Estimates, from a fitted model

Columns: ML-estimated total thermal conductivity [W m⁻¹ K⁻¹]; ML-estimated hardness [gigapascals]; ML-estimated bulk modulus K [GPa]; ML-estimated mean atomic volume [Å³ per atom]; ML-estimated characteristic Debye temperature [K]
Zr$_2$Cs$_3$Sb$_5$S$_{18}$ is 0.68 1.3 20.6 28.0 192
Sb$_4$Ca$_9$O$_{15}$ is 3.1 4.2 66 15.78 362
Sr$_5$Si$_2$C$_2$O$_{13}$ is 1.4 4.2 75 13.95 424
Li$_2$SeS$_{1.2}$O$_{1.8}$ is 1.8 2.5 31.6 15.15 327
Tl3NbSe4 is 0.35 1.0 24.0 30.1 118
Ba$_2$B$_{1.4}$Ga$_{0.6}$S$_5$ (P2$_1$, No. 4) is 1.0 2.8 35.0 24.5 242
Ir2.91Ti0.09Se8 is 3.1 4.6 98 19.71 264
Al$_{18}$Sc$_2$Mg$_3$ is 36 2.7 74 18.01 471
Cs5CeCu2Br12O24 is 1.1 1.8 20.3 19.76 167
Pr$_{2.99}$Nd$_{0.01}$TiSb$_5$ (P6$_3$/mcm, No. 193) is 9 3.9 69 26.4 235
Pd$_{12}$Eu$_2$P$_7$ is 8 4.6 137 15.79 232
Sn$_2$GaCu is 46 2.2 70 20.8 245
Ce(CoSb)2 is 3.5 4.8 90 19.52 286
In$_2$Na$_4$Ge$_4$O$_{13}$ is 3.7 4.6 80 13.23 405
Li$_{1.4}$Ag$_{0.6}$SnS$_3$ is 1.1 1.9 37.6 22.3 255
Tl9BiS6 is 0.42 0.61 24.1 27.7 117